Please note that all values here are machine-learned estimates of the indicated method's results, not actual calculations or measurements. Some random noise has been added.

Using estimated HSE06, we find that the neutral-interstitial binding energy for the complex formed when interstitial Hf joins the dopant-decorated vacancy Se4V in silicon is about 1.3 eV.
The estimated r2SCAN prediction for the best-site segregation energy (interface minus semiconductor interior) of F at an interstitial site where Ti2AlC meets SiGe(001) (remark: an idealized interface) is -1.7 eV.
Estimated r2SCAN | the amorphous Al2Si2O7/Ge(001) interface with a single Bi atom replacing Ge (remark: an idealized interface; a learned potential made the glass) | interface segregation energy (lowest-energy interface site minus semiconductor bulk site) | about -1.2 eV
The estimated HSE06 neutral binding energy (referenced to the two isolated neutral defects, positive if pairing is favoured) for the Au_Si substitutional defect and Sr substituting for Si in adjacent positions in the SiGe, ordered as zinc blende (the real alloy is random) lattice is 1.1 eV.
The neutral binding energy (referenced to the two isolated neutral defects, positive if pairing is favoured) for a defect pair in HfSiO4 with the S-on-O substitution next to Ru at an interstitial site, according to estimated HSE06, is 0.7 eV.
Evaluating the work of adhesion (energy per area to part the interface into relaxed surfaces, leaving the impurity where the energy is lower) for Pt(111) on Pt-ended PtCoO2(0001) (delafossite structure) with O at 0.57 monolayer coverage trapped beneath the film (remark: not checked against measurements) with estimated r2SCAN gives about 2.3 J/m².
Based on estimated HSE06, the binding energy for germanium with the Ni interstitial sitting right next to substitutional Bi (remark: all defects neutral) is estimated at about 0.43 eV.
This section concerns substitutional Mo on the Ga site immediately neighbouring Fe at a site normally held by Ga in GaSb (F-43m), whose pair binding energy (energy of the isolated neutral defects minus that of the neutral pair) in estimated HSE06 is 0.5 eV.
Modelling a single O interstitial as a nearest neighbour of substitutional Ru on the Zn site in ZnS (F-43m) with estimated HSE06, one finds that the pair dissociation energy (energy needed to split the neutral pair into isolated neutral defects) is 3.4 eV.
System: As on the O sublattice and the Zr_i defect in adjacent positions in the Al2O3 (C2/m) lattice; functional: estimated HSE06; association energy (energy released on pairing, with all species neutral): 5.7 eV.
This section concerns a substitutional In atom next to the Cl interstitial in Si, whose binding energy (cost of moving the two defects far apart, all species neutral) in estimated HSE06 is 0.91 eV.
Note on a pair of adjacent defects in orthorhombic Si2N2O comprising the H_i defect and Cr on the N sublattice: binding energy (neutral pair relative to its separate neutral parts, positive if bound) with estimated HSE06 is about 3.9 eV.
Next is the Ir(001)-on-bixbyite-type Y2O3(110) interface carrying 5.1 atoms/nm² of F (remark: this method failed a lab check: a work of adhesion's change between two substrates), where estimated r2SCAN+rVV10 puts the relaxed film-substrate work of separation at about 1.9 J/m2.
For a substitutional La atom and the O_Si substitutional defect on neighbouring sites in silicon, estimated HSE06 gives the neutral-pair binding energy (positive when the pair is more stable than its separate neutral parts) as 3.4 eV.
Q: What is the estimated r2SCAN interfacial work of separation (both surfaces relaxed, impurity retained by the one that binds it more strongly) for Pd(111) on S-ended 211 MAX-type Ti2SC(0001) with B at 0.67 monolayer coverage between them (remark: not checked against measurements)? A: about 1.11 J/m².
Applied to the interface between Sn(100) and TaN(10-11) (ε-TaN structure) containing C at 0.75 monolayer coverage (remark: this method has passed no lab check, and failed one on pairs that react), estimated r2SCAN+rVV10 gives the work of separation (relaxed, with the impurity staying on whichever surface gives the lower energy) as 0.4 J/m2.
